These calculated values have been blurred a little, so none is exact

formula	symmetry	case	method	remark	result
α-Al2O3	R-3c	C on Al's site next to a vacancy of Al	approximate HSE06	C_Al–v_Al(-4) may not be converged; C_Al–v_Al(-5) may not be converged	(5−/4−) defect level above the top of the valence band 7.4 eV
monoclinic HfO$_2$	P2$_1$/c, no. 14	pair made of a Ca dopant on a Hf site and a Ca dopant on a Hf site	approximate HSE06	the host may rearrange around Ca_Hf–Ca_Hf(-1); the host may rearrange around Ca_Hf–Ca_Hf(-2)	(2−/−) defect level above the top of the valence band 0.7 eV